{"compound": "Sc16ZnAg7Pt36", "space_group": "C2", "method": "ML-DFT-r2SCAN", "volume [Å³ per atom]": 16.5}
{"compound": "dititanium nitride", "space_group": "No. 141", "method": "ML-DFT-r2SCAN", "vibrational free energy (200 K) [meV/atom]": 59.4}
{"compound": "SrIn4", "space_group": "I4/mmm", "method": "ML-DFT-r2SCAN", "mean phonon frequency [cm-1]": 91}
{"compound": "scheelite-type dysprosium orthoniobate", "method": "ML-DFT-r2SCAN", "remark": "4f levels left out", "predicted gap slope with log volume [eV]": -0.37}